Estimates for ideal, clean interfaces

HfN(100)/AgInO2(11-20)
functional: estimated r²SCAN+rVV10
remark: this method failed a lab check: work of separation
work per unit area to separate the interface into two free surfaces: 2.67 J m⁻²